Learned estimates of DFT results for materials that may not exist (not simulated directly).

ML-r2SCAN with HSE06 band edges gives the VZn3/ZnO(000-1) interface (remark: this method failed a lab check) an electron barrier of 0.2 eV.
ML-r²SCAN gives the (110) surface of BaSrPdSi3 (Fmmm) a work function of 3.1 eV.
ML-r²SCAN predicts that Zr8Ni8Bi7As (P1) (at 300 K) has an isotopically pure lattice thermal conductivity of 6 W/(m K).
ML-r2SCAN+U gives a neutral Ni vacancy in Ni2(SO4)3 (R3m) (Ni-rich) a defect formation energy of 5.0 eV.
ML-r²SCAN predicts that GaTa3Si (Cmmm, no. 65) has a shear modulus of 124 GPa.
ML-r²SCAN predicts that LiBa2FeH4O2 (I4/mmm) has an estimated band gap of 1.0 eV.
ML-r²SCAN gives crystalline Ga3Ni on amorphous HfO2 (remark: a learned potential made the glass; this method failed a lab check) an effective work function of 4.0 eV.
ML-HSE06 predicts that the (10-14) face of ZnCO3 (zinc carbonate) (R-3c, no. 167) (from the bulk band edges) has an ionization energy of 8.3 eV.
ML-r²SCAN predicts that a dilute Ir solute in Al (Fm-3m) has a heat of solution from its element of -2.2 eV.
ML-r²SCAN predicts that BiRu/HfO2 (remark: a learned potential made the glass) has a unrelaxed work of separation of 0.1 J/m².
ML-r2SCAN+rVV10 predicts that amorphous Si46Ge39Zr15 oxide (remark: a learned potential made the glass) has a density of 3.2 g/cm³.
ML-r2SCAN+rVV10 predicts that LuBiS3 (P4/nmm) has a bulk modulus of 62 GPa.